Approximate values from a learned model for materials that may not exist (not first-principles results).

1. Sn<sub>4</sub>Ag<sub>2</sub>Co<sub>2</sub>Zn<sub>23</sub>Y<sub>2</sub> (I4/m, tetragonal): ML-r2SCAN imaginary part of the dielectric function at 633 nm 33
2. GeTaP<sub>3</sub>O<sub>12</sub> (R3c, rhombohedral): ML-r2SCAN cohesive energy per atom with spin-orbit coupling (SOC) 5.7 eV atom⁻¹